Learned estimates of DFT results for real and hypothetical materials (not simulated directly)

We ran ML-DFT-r2SCAN on TaYO4 (space group C2/c) and found that its r2SCAN-BTE orientationally averaged lattice thermal conductivity at room temperature in the isotopically pure limit is 6 W/(m·K).
We ran ML-DFT-r2SCAN on InZnAgSe3 (space group C222_1) (T = 300 K) and found that its isotopically pure κph is 1.3 W/(m·K).
When Ca5GeP2 (space group Pbcm) is calculated with ML-r2SCAN+rVV10, the r2SCAN-BTE orientationally averaged lattice thermal conductivity at room temperature in the isotopically pure limit is 1.9 W/(m·K).
We ran ML-DFT-r2SCAN on AlGaBN3 (space group R3m) (T = 300 K) and found that its isotopically pure κph is 88 W/(m·K).